hexagonal GaN (101̄0) deposited on AlNbO₄ (001) by ML-r2SCAN+rVV10 (remark: this method failed a lab check) => interface separation energy 1.1 J m⁻²
Th (100) deposited on ZrSiO₄ (100) by ML-r2SCAN+rVV10 (remark: this method failed a lab check) => interface separation energy 1.6 J m⁻²
YIr₂ (111) deposited on YNi₂ (111) by ML-r2SCAN+rVV10 (remark: this method failed a lab check) => interface separation energy 4.3 J m⁻²
I41/amd TiO2(112) on R-3m BaTiF6(10-10) by ML-r2SCAN+rVV10 (remark: this method failed a lab check) => interface separation energy 0.7 J m⁻²
TbMg (110) deposited on WC (101̄0) by ML-r2SCAN+rVV10 (remark: this method failed a lab check) => interface separation energy 3.8 J m⁻²
Lu₂Si₂O₇ (010) deposited on Ge₂As₂Te₅ (0001) by ML-r2SCAN+rVV10 (remark: this method failed a lab check) => interface separation energy 0.5 J m⁻²
La₂TiO₅ (100) deposited on trigonal Si₃N₄ (101̄0) by ML-r2SCAN+rVV10 (remark: this method failed a lab check) => interface separation energy 2.8 J m⁻²
Pm-3m PrCd(111) on Fm-3m SrS(100) by ML-r2SCAN+rVV10 (remark: this method failed a lab check) => interface separation energy 0.8 J m⁻²
CrO₂ (100) deposited on cubic HfO₂ (111) by ML-r2SCAN+rVV10 (remark: this method failed a lab check) => interface separation energy 1.7 J m⁻²
LaCu₂ (101̄0) deposited on ZnTe (110), lattice match 2 by ML-r2SCAN+rVV10 (remark: this method failed a lab check) => interface separation energy 1.5 J m⁻²
Rh (110) deposited on Sc₂O₃ (110) by ML-r2SCAN+rVV10 (remark: this method failed a lab check) => interface separation energy 2.0 J m⁻²
Pnnm FeAs2(101) on P63/mmc SrCuAs(10-12) by ML-r2SCAN+rVV10 (remark: this method failed a lab check) => interface separation energy 1.7 J m⁻²